Task: estimate the ML-HSE result for K2HfMoN4 (No. 82).
Answer: estimated energy gap including spin-orbit interaction 2.78 eV

Task: estimate the ML-HSE result for B13H20BrNO4 (P-1).
Answer: estimated energy gap including spin-orbit interaction 5.38 eV

Task: estimate the ML-HSE result for CsKS (No. 62).
Answer: estimated energy gap including spin-orbit interaction 3.47 eV

Q: What does ML-r²SCAN give for Zr5Ti3PdRh9 (No. 63)?
A: The estimated energy gap including spin-orbit interaction is 0.00 eV.

Task: estimate the ML-HSE result for Sn2Cu3La4O11 (No. 13).
Answer: estimated energy gap including spin-orbit interaction 1.85 eV

Q: What does ML-r²SCAN give for Sr3La2PuN6 (No. 12)?
A: The estimated energy gap including spin-orbit interaction is 0.38 eV.

Q: What does ML-r²SCAN give for Er3Ti4NbSi3B (No. 10) (remark: 4f levels left out)?
A: The estimated energy gap including spin-orbit interaction is 0.00 eV.

Task: estimate the ML-r²SCAN result for Fr2SrLiCl3F2 (No. 12).
Answer: estimated energy gap including spin-orbit interaction 5.54 eV

Q: What does ML-r²SCANh give for HfZn12SiGe8O32 (P-1)?
A: The estimated energy gap including spin-orbit interaction is 3.92 eV.

Task: estimate the ML-r²SCAN result for Ba5Sb (C2/m).
Answer: estimated energy gap including spin-orbit interaction 0.01 eV

Q: What does ML-r²SCAN give for SrRh2Ni (Imm2)?
A: The estimated energy gap including spin-orbit interaction is 0.00 eV.

Q: What does ML-r²SCAN give for Li2Rh4Sn3Sb (No. 115)?
A: The estimated energy gap including spin-orbit interaction is 0.00 eV.